ML-HSE06 + spin-orbit coupling gives the junction between Mg$_{0.875}$Hg$_{0.125}$Te and Mg$_{0.75}$Zn$_{0.25}$Te, (001) orientation, at the in-plane lattice constant of CdTe (remark: this method failed a lab check) a VBM of the first layer relative to the second layer of -0.06 eV.

ML-r2SCAN+rVV10 gives ordered AgGa$_{0.5}$Al$_{0.5}$Te$_2$ (No. 82) a mean κ$_{lat}$ at 300 K with no phonon–isotope scattering (r2SCAN phonon BTE) of 1.57 W m-1 K-1.

ML-r2SCAN meta-GGA predicts that a dilute Si dopant in W (No. 223) has a heat of solution with respect to the pure elemental solute of 0.19 eV.

ML-r2SCAN meta-GGA predicts that Mo3Ni3O (Fd-3m) has a plasma energy ħω_p of 2.06 eV.

ML-r2SCAN meta-GGA predicts that the (01-18) facet of Hf$_4$BN$_3$ (No. 166) has a surface energy γ of 1.67 J/m2.

ML-HSE06 hybrid DFT gives Ba$_2$CaY$_2$O$_6$ (No. 179) an ion-clamped dielectric constant of 3.59.

ML-r2SCAN+rVV10 with HSE06 band edges gives Te-site Sb in GeSe$_2$Te$_4$ (No. 14) (at the chemical potential limit most favorable to the defect) (remark: further charges may be stable) a formation energy with the Fermi level at midgap of 0.76 eV.

ML-r2SCAN meta-GGA gives amorphous La53Mg25Pd16Na6 (remark: a learned potential made the glass) a formation energy of -0.20 eV per atom.

ML-r2SCAN+rVV10 with HSE06 band edges gives cubic Ge (111) with a rhombohedral RbErS$_2$ (0001) overlayer (remark: 4f levels left out) a VBM of the film relative to the substrate of -0.43 eV.

ML-r2SCAN meta-GGA predicts that a-SiO$_2$/a-HfO$_2$ (oxide layer: 75% Eu + 25% Mg) (remark: a learned potential made the glass; this method failed a lab check; the HfO2 is largely crystalline) has a V$_{th}$ shift of -0.402 V.

ML-r2SCAN+rVV10 with HSE06 band edges predicts that cubic SrHg (110) on top of FeSc$_2$O$_4$ (110) (Fd-3m) (remark: this method failed a lab check) has a barrier height Φ$_{Bn}$ of 1.37 eV.